Estimates, from a fitted model

Each compound, then its ML-estimated band gap [eV]
Sn$_{0.2}$Te$_{0.15}$Pb$_{0.8}$Se$_{0.85}$ | 0.11
TlSnPSe4 | 1.6
NdIn0.05Sc0.95O3 | 5.5
Mn$_{0.85}$Zn$_{0.15}$Ga$_2$Se$_4$ (manganese zinc gallium selenide) | 2.5
KTe$_4$Se | 1.0
Ho$_{0.4}$Lu$_{0.6}$VO$_4$ (holmium lutetium vanadium oxide) | 3.7
Al$_{0.72}$In$_{0.28}$P (aluminum indium phosphide) | 2.4
CoBa$_2$SeO$_6$ | 2.7
Ca$_2$NiNbO$_6$ (calcium nickel niobium oxide) | 2.4
Mg$_2$VN$_3$ (magnesium vanadium nitride) | 2.5
Si$_{0.02}$C$_{0.98}$ | 5.0
KAg$_2$CrTe$_3$ (potassium silver chromium telluride) | 0.63
Mg0.41Ni0.59Fe2O4 | 1.9
Rb2SeI6 | 1.3
NaYSe$_2$ (sodium yttrium selenide) | 3.2
YHoO$_3$ (yttrium holmium oxide) | 5.8
Pb$_{0.5}$Sn$_{0.5}$Se (lead tin selenide) | 0.23
CdF$_5$H$_{15}$Si$_6$ | 5.9
PGa0.96Al0.04 | 2.3
Li$_{4.1}$Mn$_{0.9}$TeO$_6$ | 3.0
GaH$_6$ClO$_4$ | 6.1
Cs$_2$CBiBr$_{5.84}$I$_{0.16}$ | 1.9
Sn$_{0.14}$Ca$_{0.86}$S (tin calcium sulfide) | 3.1
ReSr0.4Pb0.6ClO4 | 3.4
Al$_{0.41}$In$_{0.0485}$Hf$_{0.0015}$Ga$_{0.54}$N | 4.0
GaI$_{0.03}$Br$_{0.97}$O | 4.1
CrB$_2$Cu$_6$O$_{12}$ | 1.7
Pb$_4$Rb$_4$SO$_9$ | 3.1
Na$_2$BaSiS$_4$ | 4.2
Ba$_{0.8}$GeSb$_2$Sr$_{1.2}$ | 0.42
CsNbFe$_2$O$_6$ (cesium niobium iron oxide) | 2.2
P4/nmm BiClSe | 1.5